However they are worded, all statements below give machine-learned estimates of the named method's results, not calculations or measurements. Some random noise has been added.

For W at an interstitial site complexed with a substitutional Ti impurity in diamond cubic Si (Fd-3m), we find the surrogate HSE06 binding energy (positive if they attract) (between neutral defects) to be about 1.66 eV.
If you need the E_b (neutral defects, positive if bound) for the complex formed by an interstitial Fe atom and vanadium incorporated on the B sublattice in c-BN, surrogate HSE06 gives 0.64 eV.
The surrogate r²SCAN value of the interface segregation energy for the F_i defect located at the Si(100)/Nb3Ge boundary (remark: an idealized interface) is -1.0 eV.
Within surrogate r²SCAN, the work of separation after relaxation for W(110) deposited over 9.3 atoms of F per square nanometre on WSi2(101) (molybdenum disilicide type) (remark: not checked against measurements) comes to 0.33 J/m^2.
In surrogate r²SCAN, the minimum segregation energy (interface minus semiconductor interior, at the most favourable site) associated with one As atom in place of a host Ge atom at the Ge(110) face beneath a layer of Hf3Ge2 (U3Si2 type) (remark: an idealized interface) is about -1.26 eV.
Within the surrogate HSE06 approximation, the binding energy (positive if they attract) (between neutral defects) for a Mg substitutional complexed with a F interstitial in diamond cubic silicon (Fd3̄m) takes the value about 2.47 eV.
This section concerns the TiN(001)/Ta-terminated Ta2AlC(0001) (211 MAX type) junction incorporating an amount of C equivalent to 0.14 ML (remark: this method has passed no lab check, and failed one on pairs that react), whose relaxed interfacial work of separation in surrogate r2SCAN+rVV10 is 2.5 J/m^2.
The table lists the surrogate HSE06 pairing energy (positive if bound) for neutral defects for a defect pair of a Li-for-Ge substitution and a P-for-Ge substitution in zinc-blende SiGe (ordered alloy) as about 1.50 eV.
For Zn at an interstitial site where LaNi3 meets Si(111) (remark: an idealized interface), we find the surrogate r²SCAN segregation energy (minimum dopant energy over interface sites minus its energy within the semiconductor) to be -1.82 eV.
With the surrogate HSE06 functional, the binding energy for neutral defects (energy released on pairing) for H on the Te site neighboring Hf on the Zn site in ZnTe works out to 1.7 eV.
